Machine-learning estimates, not calculations

With estimated DFT-HSE06, we obtain for the As_Ga–Si_N pair in gallium mononitride (GaN) (remark: shallow levels aren't counted) a transition level ε(-/+) measured from the VBM of 2.96 eV. With ML-estimated DFT-HSE06, we obtain for the V_C–Niᵢ pair in 4H-carborundum a binding energy of the complex (isolated defects minus complex) for (V_C-Niᵢ)[+] formed from V_C[+] + Niᵢ[0] of 1.94 eV. Calculations on the Cuᵢ–Fᵢ pair in elemental silicon (Si) with ML-predicted DFT-HSE06 yield a binding energy of the complex (isolated defects minus complex) for E_F at the VBM of -0.2 eV. Calculations on the N_O–P_Hf pair in monoclinic hafnium(IV) oxide (P2₁/c) with surrogate DFT-HSE06 yield a binding energy of the complex (isolated defects minus complex) for (N_O-P_Hf)[4+] formed from N_O[3+] + P_Hf[+] of 1.66 eV. With surrogate DFT-HSE06, we obtain for the As_Ca–Y_Ca pair in alpha-calcium difluoride a binding energy of the complex (isolated defects minus complex) for (As_Ca-Y_Ca)[0] formed from As_Ca[-] + Y_Ca[+] of 0.6 eV. Calculations on the Ca_B–Zr_B pair in boron nitride (BN) (F-43m) with ML-predicted DFT-HSE06 yield a binding energy of the complex (isolated defects minus complex) for (Ca_B-Zr_B)[2-] formed from Ca_B[-] + Zr_B[-] of 0.31 eV. With surrogate DFT-HSE06, we obtain for the Geᵢ–Kᵢ pair in alpha-quartz germanium(IV) oxide (remark: shallow levels aren't counted) a transition level ε(-/+) measured down from the CBM of 0.57 eV. With estimated DFT-r2SCAN, we obtain for ruthenium hopping between interstitial positions in aluminum(III) oxide (Al₂O₃) (C2/m) (θ-phase, q = +4) a migration barrier of 1.97 eV.